* KTaO3/BiInO3 heterostructure, coherently strained to (001)-oriented SrTiO3: an ML model of a dielectric-dependent hybrid+SOC (remark: this method failed a lab check) valence-band offset (KTaO3 minus BiInO3) -1.03 eV
* KxAg1−xNbO3 (x = 0.5)/Sr0.5Pb0.5Sn0.5Ge0.5O3 heterostructure, coherently strained to (001)-oriented SrTiO3: an ML model of a dielectric-dependent hybrid+SOC (remark: this method failed a lab check) valence-band offset (K0.5Ag0.5NbO3 minus Sr0.5Pb0.5Sn0.5Ge0.5O3) -0.20 eV
* CaTiO3/AgSbO3 heterostructure, coherently strained to (001)-oriented SrTiO3: an ML model of a dielectric-dependent hybrid+SOC (remark: this method failed a lab check) valence-band offset (CaTiO3 minus AgSbO3) -0.59 eV
* β-Ga2O3/β-Al0.25In0.25Y1.5O3 heterostructure, coherently strained to (010)-oriented β-Ga2O3: an ML model of a dielectric-dependent hybrid+SOC (remark: this method failed a lab check) valence-band offset (β-Ga2O3 minus β-Al0.25In0.25Y1.5O3) -0.06 eV
* SrxPb1−xHfO3 (x = 0.5)/PbHfO3 heterostructure, coherently strained to (001)-oriented PbHf0.75Ti0.25O3: an ML model of a dielectric-dependent hybrid+SOC (remark: this method failed a lab check) valence-band offset (Sr0.5Pb0.5HfO3 minus PbHfO3) 0.02 eV
* Ca0.5Pb0.5Zr0.75Ti0.25O3/BiInxLu1−xO3 (x = 0.25) heterostructure, coherently strained to (001)-oriented YInO3: an ML model of a dielectric-dependent hybrid+SOC (remark: this method failed a lab check) valence-band offset (Ca0.5Pb0.5Zr0.75Ti0.25O3 minus BiIn0.25Lu0.75O3) 0.03 eV
* LaAlxY1−xO3 (x = 0.5)/SrSnO3 heterostructure, coherently strained to (001)-oriented KTaO3: an ML model of a dielectric-dependent hybrid+SOC (remark: this method failed a lab check) valence-band offset (LaAl0.5Y0.5O3 minus SrSnO3) 0.68 eV
* SrxPb1−xSnO3 (x = 0.5)/LaScO3 heterostructure, coherently strained to (001)-oriented SrZrO3: an ML model of a dielectric-dependent hybrid+SOC (remark: this method failed a lab check) valence-band offset (Sr0.5Pb0.5SnO3 minus LaScO3) 0.43 eV